{"compound": "Ba₃Ga₂O₆", "space_group": "Pmc2₁", "method": "ML-DFT-HSE06", "optical permittivity ε_opt": 3.38}
{"compound": "a-Si-Al-Zr-O-N (cation ratio Si:Al:Zr = 73:16:11, N/(N+O) = 0.4)", "method": "ML-r2SCAN+rVV10", "remark": "a learned potential made the glass", "mass density [g/cm3]": 3.09}
{"compound": "W(110)–BeO(101̄0) interface", "method": "ML-r2SCAN+rVV10", "remark": "this method failed a lab check", "interfacial work of separation [J/m2]": 1.09}
{"compound": "PbHf₉O₂₀", "space_group": "P2/m", "method": "ML-DD-RSH-CAM with spin-orbit coupling", "estimated band gap [eV]": 4.28}
{"compound": "HgAl₂GeSb₄", "space_group": "I4̄2m", "method": "ML-DFT-r2SCAN", "static εr": 17.1}
{"compound": "CsTa₃Ni₄Sb₂", "space_group": "P4/nmm", "system": "(111) slab", "method": "ML-RPBE", "Ead of O using RPBE [eV]": -1.58}
{"compound": "NaTi(CPd₂)₂", "space_group": "Pbcn", "method": "ML-DFT-r2SCAN", "bulk modulus B [GPa]": 127}
{"compound": "MgSe", "space_group": "Fm3̄m", "system": "interstitial Fe atom", "method": "ML-r2SCAN with HSE06 band edges", "remark": "further charges may be stable", "charge-state transition level (1+/0) referenced to the VBM [eV]": 2.15}
{"compound": "Ba8Pd3Pt", "space_group": "R-3m", "system": "(01-15) surface", "method": "ML-r2SCAN+rVV10", "surface energy σ [J/m2]": 0.41}
{"compound": "fcc Pd(100) contact on trigonal AgScSe₂(101̄2)", "method": "ML-r2SCAN+rVV10 with HSE06 band edges", "remark": "this method failed a lab check", "Schottky barrier to the conduction band [eV]": 0.70}
{"compound": "FeNbO₄", "space_group": "C2/m", "system": "Fe–Nb antisite pair, charge: 0", "method": "ML-r2SCAN+U", "formation energy of a close antisite pair [eV]": 1.33}
{"compound": "Na₂SiO₃", "space_group": "P2₁2₁2₁", "system": "for T = 300 K", "method": "ML-DFT-r2SCAN", "kL (no isotope scattering) [W m-1 K-1]": 2.65}
{"compound": "Mn₂TiSe₄", "space_group": "Cm", "system": "(001) slab", "method": "ML-r2SCAN+rVV10", "surface energy σ [J/m2]": 0.48}
{"compound": "crystalline Ti₃ZrN₄ on top of a-HfSiO₄", "method": "ML-DFT-r2SCAN", "remark": "a learned potential made the glass", "W_sep (unrelaxed) [J/m2]": 1.14}
{"compound": "β-Al₁.₂₅In₀.₅Ga₀.₂₅O₃/β-Ga₀.₇₅Al₁.₂₅O₃ heterojunction on a (2̄01) β-AlIn₀.₂₅Ga₀.₇₅O₃ substrate", "method": "an ML model of a dielectric-dependent hybrid with spin–orbit coupling", "remark": "this method failed a lab check", "valence band lineup (β-Al₁.₂₅In₀.₅Ga₀.₂₅O₃ measured from β-Al₁.₂₅Ga₀.₇₅O₃) [eV]": 0.42}
{"compound": "Sc₈Al₉Ga₄Sn₃", "space_group": "Cmmm", "method": "ML-DFT-r2SCAN", "plasma energy ħω_p [eV]": 2.97}
{"compound": "LiTiO(AsO₄)", "space_group": "P2₁/c", "method": "ML-DFT-r2SCAN", "ΔHf [eV per atom]": -2.34}
{"compound": "Li₂UZrO₆", "space_group": "P2₁/c", "method": "ML-DFT-HSE06", "estimated band gap [eV]": 3.91}
{"compound": "Na4Bi4SO7", "space_group": "P1", "method": "ML-r2SCAN+U", "rigidity modulus [GPa]": 17.0}
{"compound": "Ta–Al metallic glass (71 at.% Ta and 29 at.% Al)", "method": "ML-DFT-r2SCAN", "remark": "a learned potential made the glass", "energy of formation ΔEf [eV per atom]": 0.00}
{"compound": "Ac4N3Sr", "space_group": "Cmmm", "method": "ML-DFT-r2SCAN", "ΔHf [eV per atom]": -0.97}
{"compound": "SrCuPu₂N₄", "space_group": "Cmmm", "system": "(010) slab", "method": "ML-DFT-r2SCAN", "E_vac − EF [eV]": 2.30}
{"compound": "a-Ta–As–Se–S (28 at.% Ta, 15 at.% As, 36 at.% Se and 21 at.% S)", "method": "ML-r2SCAN+rVV10", "remark": "a learned potential made the glass", "energy of formation ΔEf [eV per atom]": -0.69}
{"compound": "monolayer GaSe on As(0001)", "method": "ML-r2SCAN+rVV10", "Wad (unrelaxed) [J/m2]": 0.24}
{"compound": "K₃Cu₂O₄", "space_group": "Cmcm", "method": "ML-DFT-HSE06", "static εr": 7.2}
{"compound": "K2InGaSn4", "space_group": "Cc", "method": "ML-DFT-r2SCAN", "rigidity modulus [GPa]": 25.6}
{"compound": "Hf₅ZrAgHg₂Mo₃", "space_group": "P4₂/mcm", "method": "ML-DFT-r2SCAN", "ρ(300 K) [μΩ-cm]": 27.6}
{"compound": "Sr₂ZnFe₇Pd₂₁", "space_group": "P4/mmm", "method": "ML-DFT-r2SCAN", "plasma energy ħω_p [eV]": 3.59}
{"compound": "PtTe/monolayer WSSe (Se side down) junction", "method": "ML-r2SCAN+rVV10 with HSE06 band edges", "remark": "this method failed a lab check", "Schottky barrier to the conduction band [eV]": 1.44}
{"compound": "a-HfTaLaOx (Hf:Ta:La = 85:10:5)", "method": "ML-DFT-r2SCAN", "remark": "a learned potential made the glass", "DC dielectric constant": 19.7}
{"compound": "Cs₂CdBr₄", "space_group": "Pnma", "method": "ML-r2SCAN+rVV10", "CBM effective mass [m_e]": 0.43}
{"compound": "YCoB₅O₁₀", "space_group": "P2₁/c", "system": "(010) slab, from the bulk band edges", "method": "ML-r2SCAN+U", "ionisation energy [eV]": 6.81}